Approximate values from a learned model for known or invented materials (not calculations)

With ML-r2SCAN+rVV10 with HSE06 band edges, we obtain for RuAl(110) in contact with scheelite-structured HfGeO₄(112) an n-type Schottky barrier height of 2.6 eV. With ML-r2SCAN+rVV10 with HSE06 band edges, we obtain for Ta(110) on GeO2(100) (rutile structure) an n-type Schottky barrier height of 0.1 eV. Calculations on Ag(001) in contact with berlinite-structured GaPO₄(01−12) with ML-r2SCAN+rVV10 with HSE06 band edges yield an n-type Schottky barrier height of 2.4 eV. With ML-r2SCAN+rVV10 with HSE06 band edges, we obtain for Pb(001) in contact with Ca-terminated orthorhombic perovskite-structured CaSnO₃(010) an n-type Schottky barrier height of 0.8 eV. Calculations on Pt(001) in contact with fluorite-structured PbF₂(111) with ML-r2SCAN+rVV10 with HSE06 band edges yield an n-type Schottky barrier height of 3.2 eV. With ML-r2SCAN+rVV10 with HSE06 band edges, we obtain for Cd(0001) in contact with rock salt-structured LiF(110) an n-type Schottky barrier height of 5.8 eV. Calculations on Pd(001) in contact with rock salt-structured KCl(110) with ML-r2SCAN+rVV10 with HSE06 band edges yield an n-type Schottky barrier height of 2.8 eV. Calculations on Ba(110) in contact with lithium metasilicate-structured Li₂SiO₃(100) with ML-r2SCAN+rVV10 with HSE06 band edges yield an n-type Schottky barrier height of 1.2 eV.